Estimated by a model fitted to DFT

[estimated r2SCAN+rVV10] P63/mmc Ti3SiC2(0001) on Fm-3m LaMg3(110): work of separation = 2.79 J/m²
[estimated r2SCAN+rVV10] Fm-3m ScSb(100) on P6/mmm YGa2(11-20): work of separation = 1.43 J/m²
[estimated r2SCAN+rVV10] tetragonal CdAs2 (110) on a rhombohedral ZnPtF6 (01-12) substrate: work of separation = 0.94 J/m²
[estimated r2SCAN+rVV10] monoclinic TaS3 (10-1) on a hexagonal ZrTe (11-20) substrate: work of separation = 0.71 J/m²
[estimated r2SCAN+rVV10] cubic ErMg (110) on a cubic Na (100) substrate: work of separation = 0.8 J/m²
[estimated r2SCAN+rVV10] P63/mmc AuSn(10-11) on Cmce LaOS(111) (remark: this method failed a lab check: work of separation): work of separation = 0.91 J/m²
[estimated r2SCAN+rVV10] cubic SrPd2 (100) on a tetragonal Pa (110) substrate: work of separation = 3.43 J/m²
[estimated r2SCAN+rVV10] cubic Ir2P (111) on an orthorhombic Ru5Si3 (010) substrate: work of separation = 3.8 J/m²
[estimated r2SCAN+rVV10] orthorhombic FeAs2 (101) on a cubic ZnTe (100) substrate: work of separation = 1.04 J/m²
[estimated r2SCAN+rVV10] hexagonal Ti (10-11) on a rhombohedral CaSnO3 (01-12) substrate (remark: this method failed a lab check: work of separation): work of separation = 3.31 J/m²
[estimated r2SCAN+rVV10] cubic LaPt2 (111) on a cubic YB12 (111) substrate: work of separation = 4.33 J/m²
[estimated r2SCAN+rVV10] Pbcn V2C(111) on R-3m PdCoO2(0001): work of separation = 5.11 J/m²
[estimated r2SCAN+rVV10] orthorhombic V2B3 (010) on an orthorhombic PtSi (100) substrate: work of separation = 4.09 J/m²
[estimated r2SCAN+rVV10] interface between Be (0001) and YVO4 (100) (zircon type) (remark: this method failed a lab check: a work of adhesion's change between two substrates): work of separation = 0.7 J/m²
[estimated r2SCAN+rVV10] cubic Ag (111) on a hexagonal Lu (10-10) substrate: work of separation = 2.65 J/m²
[estimated r2SCAN+rVV10] Be(0001) on ZnTiO3(10−14) (ilmenite structure) (remark: this method failed a lab check: a work of adhesion's change between two substrates): work of separation = 1.39 J/m²
[estimated r2SCAN+rVV10] Pm-3m TbHg(111) on R-3m Y2C(0001): work of separation = 1.96 J/m²
[estimated r2SCAN+rVV10] cubic TiRe (111) on an InSe (0001) (P63/mmc) substrate (remark: this method failed a lab check: work of separation): work of separation = 2.02 J/m²
[estimated r2SCAN+rVV10] Rh(001) on SrHfO3(001) (orthorhombic perovskite structure) (remark: this method failed a lab check: a work of adhesion's change between two substrates): work of separation = 1.69 J/m²
[estimated r2SCAN+rVV10] tetragonal CrO2 (100) on a cubic CaTe (100) substrate (remark: this method failed a lab check: work of separation): work of separation = 1.3 J/m²
[estimated r2SCAN+rVV10] TaN (10-11) (P-6m2) on a hexagonal WC (10-11) substrate: work of separation = 6.55 J/m²
[estimated r2SCAN+rVV10] cubic Co2MnGe (111) on a cubic Rh (100) substrate: work of separation = 5.02 J/m²
[estimated r2SCAN+rVV10] hexagonal TiSe (10-10) on a tetragonal Pr2O2Te (101) substrate (remark: this method failed a lab check: work of separation): work of separation = 0.46 J/m²
[estimated r2SCAN+rVV10] rhombohedral AgScO2 (0001) on a cubic Rb2Se (111) substrate: work of separation = 1.48 J/m²